crystal & symmetry & system & functional & remark & result \\
\hline
Sr6Ca2EuAu18 & Cmcm & - & ML-r2SCAN meta-GGA & - & enthalpy of formation -0.76 eV per atom \\
monolayer HfS2 on Sn(101) & - & - & ML-r²SCAN+rVV10 & - & unrelaxed separation energy per unit area 0.39 J/m^2 \\
gallia (Ga$_{2}$O$_{3}$) & C2/m, monoclinic & Zr at the Ga position & ML-HSE06 hybrid DFT & further charges may be stable & (+1/0) donor level above the valence band 4.21 eV \\
crystalline RuTi on amorphous Al2O3 with 4.5 O/nm² between them & - & - & ML-r2SCAN meta-GGA & a learned potential made the glass & unrelaxed interfacial separation energy per unit area 3.01 J/m^2 \\
Ca$_{5}$Au$_{3}$/In$_{2}$AsP (001) & - & - & ML-r2SCAN meta-GGA & - & energy per unit interface area -1.13 J/m^2 \\
Hf1 N5 Ti4 & Immm, orthorhombic & Hf_Ti + Ti_Hf antisite pair, charge: 0 & ML-r2SCAN meta-GGA & - & energy cost of swapping two nearby atoms -0.20 eV \\
non-crystalline HfSiAlO$_{x}$ (Hf:Si:Al = 47:30:23) & - & - & ML-r2SCAN meta-GGA & a learned potential made the glass & static dielectric constant ε$_{0}$ 10.9 \\
Ba2InGe & P21/m & neutral Ge vacancy, Ge-rich & ML-r2SCAN meta-GGA & - & formation enthalpy 1.86 eV \\
Cd1 Li1 Na1 Te2 & P3m1, trigonal & - & ML-DD-r²SCANH with spin-orbit coupling & - & estimated energy gap 2.03 eV \\
stack of two BaAsSe$_{3}$ monolayers & - & - & ML-r²SCAN+rVV10 & this method failed a lab check & W$_{sep}$ 0.283 J/m^2 \\
LaYO2Te & P212121 & at 300 K & ML-r2SCAN meta-GGA & - & isotopically pure lattice thermal conductivity 3.3 W/m·K \\
non-crystalline BSiO$_{x}$ (B:Si = 71:29) & - & - & ML-r²SCAN with HSE06's shift & a learned potential made the glass; this method failed a lab check & estimated optical band gap (Tauc) 8.08 eV \\